NiH3IO6·6H2O (Pc, monoclinic) by ML-r²SCAN+rVV10 -> hole mass 15.4 m_0
orthorhombic neodymium sesquisulfide by ML-DFT-r2SCAN -> hole mass 0.92 m_0
Cu1 O18 Pt2 Sc7 Zr1 (I-42m, tetragonal) by ML-DFT-r2SCAN -> hole mass 4.4 m_0
(C3H6O)(Br2) (C2/c, monoclinic) by ML-r²SCAN+rVV10 -> hole mass 3.7 m_0
Bi1 Ca2 In1 O6 (R-3, rhombohedral) by ML-DFT-r2SCAN -> hole mass 2.14 m_0
Ga1 Mo1 O6 Y1 (P-31c, trigonal) by ML-DFT-r2SCAN -> hole mass 3.8 m_0
As6 Fe3 Ni1 O24 Zn2 (P1, triclinic) by ML-r²SCAN+U -> hole mass 7.7 m_0
As1 Cu1 Na2 S4 (C2, monoclinic) by ML-DFT-r2SCAN -> hole mass 1.75 m_0
Au4 Cl3 F9 Zn4 (I-4m2, tetragonal) by ML-DFT-r2SCAN -> hole mass 1.99 m_0
BiLaMg2O5 (C2/m) by ML-r²SCAN+U -> hole mass 2.07 m_0
Mo15 O48 W1 Y16 (P-1, triclinic) by ML-r²SCAN+U -> hole mass 8.8 m_0
Cs2 Na1 O9 P3 (P1, triclinic) by ML-r²SCAN+U -> hole mass 23.7 m_0
K8Ge4TeSe7O4 (C2/m) by ML-r²SCAN+rVV10 -> hole mass 3.6 m_0
Cl1 I1 In2 (Pmc21, orthorhombic) by ML-HSE06 with spin-orbit coupling where it matters, averaged at 300 K -> ⟨mh*⟩ (HSE06) 0.37 m_0
Mg1 O8 Sc4 Zn1 (Cmc21, orthorhombic) by ML-r²SCAN+rVV10 -> hole mass 2.81 m_0
C8H12N2O3 (P21) by ML-r²SCAN+rVV10 -> hole mass 8.5 m_0